# Learned estimates of DFT results for materials that may not exist (not simulated directly)

Task: estimate the ML-r2SCAN result for ScY3Ba4O9 (space group Pm-3n, No. 223).
Answer: vibrational free energy (50 K) 44.1 meV/atom